Task: estimate the ML-r²SCAN result for orthorhombic NpPrS3Cl (space group Cmcm).
Answer: G-modulus 26 GPa

Task: estimate the ML-r2SCAN+rVV10 with HSE06 band edges result for the orthorhombic BaB2Se6(001)/fluorite CaF2(110) interface.
Answer: VBM of the film relative to the substrate 3.6 eV